Rough figures, taken from calculations and perturbed at random

formula, system, theory, remark, result
bixbyite In2O3, nearest-neighbor pair of a H atom at an interstitial site and Ti substituting for In, approximate HSE06, -, binding energy (positive if they attract) (Ti_In(+1) + H_i(+1) → Ti_In–H_i(+2)) 0.26 eV
4H-SiC, nearest-neighbour pair of S at a site normally held by C and the C interstitial, approximate HSE06, S_C–C_i(0) has rearranged away from the named sites, pair binding energy at total charge 0 3.12 eV
C-type Y2O3, Si at a site normally held by Y directly beside the O monovacancy, approximate HSE06, -, binding energy (Fermi level at the host's own trapped hole's level) -0.13 eV
sapphire (Al2O3), C on Al's site next to a vacancy of Al, approximate HSE06, v_Al(+3) can rearrange into a lower defect; the host may rearrange around v_Al(+3); v_Al can rearrange into a lower defect, binding energy (Fermi level at the valence band's top) -0.36 eV